Rough figures, taken from calculations and perturbed at random.

In approximate HSE, the bulk-to-interface segregation energy ΔE_seg (In₀.₅Al₀.₅P bulk reference) associated with the In₀.₅Al₀.₅P/In₀.₅Ga₀.₅P(001) heterojunction with an interfacial As_P defect (1.55 × 10¹⁴ atoms per square centimeter) is about 0.01 eV.
We consider O_i at the Ge/Si(001) heterointerface (1.69 × 10¹⁴ atoms per square centimeter) (remark: a nearly equal site gives another shift), for which the approximate r²SCAN change in the band-edge discontinuities (Ge side minus Si side) is 0.1 eV.
Property: CBM of the film relative to the substrate; system: the Ag₂BaGeS₄(001) (I4̄2m)/GeTe(100) (Fm3̄m) interface; approximate r²SCAN+rVV10 with HSE06 band edges value: 0.8 eV.
Based on approximate HSE, the migration barrier for 3D percolation for Br diffusing interstitially in rhombohedral AlLaO₃ (-1 charge state) is estimated at 1.2 eV.
The p-type Schottky barrier that approximate r²SCAN with HSE06 band edges assigns to a RhIn contact to Si(001) (remark: this method failed its lab check) is 0.3 eV.
The approximate HSE06 + spin-orbit coupling result for the CBM of the second layer relative to the first layer of InAs/In0.0625Al0.9375Sb on GaSb(001) is about 1.41 eV.
With approximate r²SCAN, the mean segregation energy ΔE_seg per point defect for a (101̄3) grain boundary in Ru with a vacancy at the expanded site is about 0.29 eV.
Turning to interstitial H at the Al₀.₅Ga₀.₅As/GaAs(001) interface (1.56 × 10¹⁴ atoms per square centimeter), the approximate r²SCAN bulk-to-interface segregation energy ΔE_seg (GaAs bulk reference) amounts to about -0.11 eV.
Note on a film of Ti(0001) (P6₃/mmc) on P(010) (Cmce) (remark: this method failed a lab check: work of separation): work per unit area to separate the interface into two free surfaces with approximate r²SCAN+rVV10 is about 3.6 J/m².
The approximate r²SCAN+rVV10 with HSE06 band edges prediction for the CBM of the film relative to the substrate of Immm RbO(001) on I4/mmm Bi2O2Se(103) is 3.2 eV.
System: Ru migration by the vacancy mechanism in Cu (Fm-3m, fcc, on Cu's site, paired with a vacancy of Cu); functional: approximate r²SCAN; vacancy formation energy (VFE): about 1.27 eV.
With approximate HSE, the complex binding energy (energy released on pairing) for Be(In)⁻ + C(P)⁻ + h⁺ ⇌ (Be(In)-C(P))⁻ for Be on In's site next to C on P's site in zinc-blende InP (F-43m) is -0.18 eV.
For the E(+/0) - E_VBM for Al(Si)–Kᵢ in alpha-quartz SiO₂ (P3₂21), the approximate HSE value is 0.69 eV.
For Tl in place of Ge or Si at the interface of Si0.75Ge0.25 on Si(110) (1.19×10¹⁴ per cm²) (remark: the alloy is an ordered stand-in), approximate r²SCAN gives the E(impurity at interface) − E(impurity in bulk Si) as about -0.11 eV.
For reference, the approximate r²SCAN lowest energy found relative to the nearest-neighbour configuration for defects 3.23 Å apart in charge state 0 for Mg(Zn)–S(O) in wurtzite ZnO is about -0.18 eV.
The short answer is that the approximate r²SCAN lowest energy found relative to the nearest-neighbour configuration for defects 4.05 Å apart in charge state -3 for Al(Zr)–C(O) in monoclinic ZrO₂ is 0.3 eV.
